Surrogate-model predictions

Task: estimate the estimated HSE result for a selenium–rhenium defect pair (SeP–ReGa) in zinc-blende gallium phosphide [F-43m] (remark: shallow levels aren't counted).
Answer: (+1/+2) defect level below the bottom of the conduction band 1.84 eV

Q: What does ML-estimated HSE give for an indium–carbon defect pair (InAl–CAl) in sapphire (alumina) (remark: shallow levels aren't counted)?
A: The (-3/-1) defect level below the bottom of the conduction band is 2.07 eV.

Task: estimate the estimated HSE result for a chromium–cobalt defect pair (Cr_{i}–Co_{i}) in hexagonal lanthanum oxide [P-3m1] (remark: shallow levels aren't counted).
Answer: (-1/0) defect level below the bottom of the conduction band 0.68 eV

Q: What does ML-predicted HSE give for a bismuth–arsenic defect pair (BiSi–AsSi) in 3C-silicon carbide [F-43m] (remark: shallow levels aren't counted)?
A: The (0/+2) defect level below the bottom of the conduction band is 0.07 eV.

Q: What does surrogate HSE give for P on O's site next to Zn on Si's site in α-quartz SiO2 [P3221] (remark: shallow levels aren't counted)?
A: The (0/+1) defect level below the bottom of the conduction band is 4.53 eV.

Task: estimate the surrogate HSE result for Mg on Zr's site next to interstitial Cu in monoclinic ZrO2 [P21/c] (remark: shallow levels aren't counted).
Answer: (-3/-1) defect level below the bottom of the conduction band 0.19 eV